- ordered Hg0.5Zn0.5S (P3_221): ML-HSE06+D3 estimated bandgap energy 2.50 eV
- Li3Mg2VO6 (Pmn2_1): ML-HSE06 estimated bandgap energy 4.32 eV
- YBiO2Cl2 (P4mm): ML-HSE06 estimated bandgap energy 3.88 eV
- Na3TaP3O9C (P2_13): ML-HSE06 estimated bandgap energy 2.26 eV
- Li4Al2SbTe2Br3 (P-4m2): ML-G0W0 with spin-orbit coupling estimated bandgap energy 2.87 eV
- ZnH2 (Fm-3m): ML-HSE06 estimated bandgap energy 2.19 eV
- Al3AsO3 (Pmn2_1): ML-HSE06 estimated bandgap energy 2.70 eV
- CuGa3Te2S2 (P-4m2): ML-GW (G₀W₀@r2SCAN) estimated bandgap energy 1.06 eV